At the ML-r2SCAN+U shifted to the HSE06 gap level, K4CrGaP6O20 (C2/m) shows a Abbe number of 70. According to ML-DFT (r2SCAN), TiZrBa2S6 (R-3m, no. 166) has a cohesive energy of 5.19 eV/atom. According to ML-r2SCAN+rVV10, La2Sb2Te7At6Pb4 (R-3m) has a longitudinal sound speed of 2.48 km/s. At the ML-r2SCAN+rVV10 shifted to the HSE06 gap level, K3ScP2S8 (P21/c) shows an estimated onset above band gap of 0.213 eV. According to ML-DFT (r2SCAN), RbLi5NbBO6 (P-1) has a bulk over shear modulus of 1.86. According to ML-r2SCAN+rVV10, Cu6TiCO4 (P-3m1, no. 164) has a Young's modulus of 83 GPa. According to ML-DFT (r2SCAN), Co10Sc12TbSi (Pm, no. 6) (remark: 4f moments left out) has a size of the spin polarisation at Fermi level of 0.7 %. At the ML-r2SCAN+rVV10 level, CuAs7PS7Br (P21/c, no. 14) shows an elastic constant (C44) of 8.9 GPa.